Formula & Symmetry & Theory & Static ε$_{r}$ \\
\hline
PdCo$_{3}$V$_{2}$Al$_{6}$O$_{17}$ & R$\bar{3}$m & ML-r2SCAN+U, with HSE06's ε∞ & 11 \\
Mg3N2 & Pmma & ML-r2SCAN+D4 & 12 \\
WCa$_{3}$O$_{6}$ & R$\bar{3}$ & ML-r2SCAN & 13 \\
Al$_{2}$LuCs$_{7}$F$_{16}$ & I4$_{1}$/acd & ML-r2SCAN+U and HSE06 & 8 \\